{"compound": "YPt₂ in contact with 4H-SiC(000-1)", "method": "ML-r2SCAN with HSE06 band edges", "remark": "this method failed a lab check", "electron barrier [eV]": 1.08}
{"compound": "W in contact with AlGaN₂(0001)", "method": "ML-r2SCAN with HSE06 band edges", "remark": "this method failed a lab check", "electron barrier [eV]": 1.56}
{"compound": "La₅Si₃ in contact with BeTe(110)", "method": "ML-r2SCAN with HSE06 band edges", "remark": "this method failed a lab check", "electron barrier [eV]": 1.19}
{"compound": "Ta₂Si in contact with O-terminated diamond(111)", "method": "ML-r2SCAN with HSE06 band edges", "remark": "this method failed a lab check", "electron barrier [eV]": 3.16}
{"compound": "AuGa₂ in contact with Si(111)", "method": "ML-r2SCAN with HSE06 band edges", "remark": "this method failed a lab check", "electron barrier [eV]": 0.74}
{"compound": "Nb5Si3 on AlN(0001)", "method": "ML-r2SCAN with HSE06 band edges", "remark": "this method failed a lab check", "electron barrier [eV]": 2.47}
{"compound": "LaZn in contact with N-terminated diamond(110)", "method": "ML-r2SCAN with HSE06 band edges", "remark": "this method failed a lab check", "electron barrier [eV]": 2.63}
{"compound": "VAu₂ in contact with AlSb(001)", "method": "ML-r2SCAN with HSE06 band edges", "remark": "this method failed a lab check", "electron barrier [eV]": 1.06}
{"compound": "BaGe in contact with GaN(0001)", "method": "ML-r2SCAN with HSE06 band edges", "remark": "this method failed a lab check", "electron barrier [eV]": 0.37}
{"compound": "Cr3Si on AlGaN2(000-1)", "method": "ML-r2SCAN with HSE06 band edges", "remark": "this method failed a lab check", "electron barrier [eV]": 1.57}
{"compound": "PtIn₂ in contact with GaN(10-10)", "method": "ML-r2SCAN with HSE06 band edges", "remark": "this method failed a lab check", "electron barrier [eV]": 1.42}
{"compound": "Cr₃Ge in contact with Ga₂AsSb(110)", "method": "ML-r2SCAN with HSE06 band edges", "remark": "this method failed a lab check", "electron barrier [eV]": 0.11}
{"compound": "Ca₅Ag₃ in contact with Si(110)", "method": "ML-r2SCAN with HSE06 band edges", "remark": "this method failed a lab check", "electron barrier [eV]": 0.52}
{"compound": "RhSn in contact with AlGaN₂(10-10)", "method": "ML-r2SCAN with HSE06 band edges", "remark": "this method failed a lab check", "electron barrier [eV]": 2.21}
{"compound": "HfRh₃ in contact with Ga₂AsP(001)", "method": "ML-r2SCAN with HSE06 band edges", "remark": "this method failed a lab check", "electron barrier [eV]": 0.99}
{"compound": "TaB in contact with c-BN(001)", "method": "ML-r2SCAN with HSE06 band edges", "remark": "this method failed a lab check", "electron barrier [eV]": 2.90}
{"compound": "Sc3RuC4 on Ge(111)", "method": "ML-r2SCAN with HSE06 band edges", "remark": "this method failed a lab check", "electron barrier [eV]": 0.46}
{"compound": "WSi2 on N-terminated diamond(111)", "method": "ML-r2SCAN with HSE06 band edges", "remark": "this method failed a lab check", "electron barrier [eV]": 1.17}
{"compound": "ZrVSi on 3C-SiC(001)", "method": "ML-r2SCAN with HSE06 band edges", "remark": "this method failed a lab check", "electron barrier [eV]": 0.39}
{"compound": "Nb3Pt on Ge(110)", "method": "ML-r2SCAN with HSE06 band edges", "remark": "this method failed a lab check", "electron barrier [eV]": 0.55}
{"compound": "TiB on O-terminated diamond(001)", "method": "ML-r2SCAN with HSE06 band edges", "remark": "this method failed a lab check", "electron barrier [eV]": 3.22}
{"compound": "TiSe in contact with 3C-SiC(001)", "method": "ML-r2SCAN with HSE06 band edges", "remark": "this method failed a lab check", "electron barrier [eV]": 0.24}
{"compound": "Rh₂Ge in contact with ZnO(0001)", "method": "ML-r2SCAN with HSE06 band edges", "remark": "this method failed a lab check", "electron barrier [eV]": 0.12}
{"compound": "ScGa on F-terminated diamond(110)", "method": "ML-r2SCAN with HSE06 band edges", "remark": "this method failed a lab check", "electron barrier [eV]": 0.77}
{"compound": "NiZn on AlSb(110)", "method": "ML-r2SCAN with HSE06 band edges", "remark": "this method failed a lab check", "electron barrier [eV]": 0.89}
{"compound": "TiIr₃ in contact with Si(111), with segregated Te", "method": "ML-r2SCAN with HSE06 band edges", "remark": "this method failed a lab check", "electron barrier [eV]": 0.44}
{"compound": "CuS₂ in contact with InGaP₂(110)", "method": "ML-r2SCAN with HSE06 band edges", "remark": "this method failed a lab check", "electron barrier [eV]": 0.83}
{"compound": "IrSn on In2AsP(110)", "method": "ML-r2SCAN with HSE06 band edges", "remark": "this method failed a lab check", "electron barrier [eV]": -0.01}
{"compound": "AuPb₂ in contact with Si(110), with segregated N", "method": "ML-r2SCAN with HSE06 band edges", "remark": "this method failed a lab check", "electron barrier [eV]": 0.68}
{"compound": "ZrSi in contact with SiGe(001)", "method": "ML-r2SCAN with HSE06 band edges", "remark": "this method failed a lab check", "electron barrier [eV]": 0.59}
{"compound": "RhTe₂ in contact with Si(001), with segregated In", "method": "ML-r2SCAN with HSE06 band edges", "remark": "this method failed a lab check", "electron barrier [eV]": 0.57}
{"compound": "Gd₅Si₃ in contact with InP(001)", "method": "ML-r2SCAN with HSE06 band edges", "remark": "this method failed a lab check; 4f levels left out", "electron barrier [eV]": 0.12}